Machine-learning estimates, not calculations

{"formula": "GeO₂", "sg": "P4₂/mnm, #136", "case": "interstitial Sb diffusion, rutile, +1 charge state", "xc": "ML-r2SCAN", "migration barrier [eV]": 0.99}
{"formula": "Si₃N₄", "sg": "P6₃/m, #176", "case": "interstitial C diffusion, β-phase, +2 charge state", "xc": "estimated r2SCAN", "migration barrier [eV]": 1.04}
{"formula": "InP", "sg": "F-43m", "case": "Ru migration by the interstitial mechanism, zinc-blende, charge +2", "xc": "surrogate r2SCAN", "migration barrier [eV]": 1.29}
{"formula": "MoS₂", "sg": "P6₃/mmc, #194", "case": "interstitial W diffusion, bulk 2H, +6 charge state", "xc": "ML-predicted r2SCAN", "migration barrier [eV]": 1.79}
{"formula": "MgO", "sg": "Fm-3m", "case": "Mn migration by the interstitial mechanism, rock-salt, charge 0", "xc": "surrogate r2SCAN", "migration barrier [eV]": 0.26}
{"formula": "ZnTe", "sg": "F-43m", "case": "Br migration by the interstitial mechanism, zinc-blende, charge -1", "xc": "ML-predicted r2SCAN", "migration barrier [eV]": 0.94}
{"formula": "TaN", "sg": "P-6m2", "case": "Ru migration by the vacancy mechanism, WC-type, on N's site, paired with a vacancy of N", "xc": "surrogate r2SCAN", "migration barrier [eV]": 4.9}
{"formula": "ZrO₂", "sg": "P4₂/nmc, #137", "case": "interstitial Si diffusion, tetragonal, neutral", "xc": "ML-HSE06", "migration barrier [eV]": 1.34}